Crystal	Space group	Functional	Result
OsMgSi (11-24) surface	P3<sub>1</sub>12	ML-r2SCAN meta-GGA	surface formation energy 1.98 J m-2
VCu<sub>5</sub>Al<sub>2</sub>	P4/mmm	ML-r2SCAN meta-GGA	electrical resistivity at 300 K 21.8 uOhm cm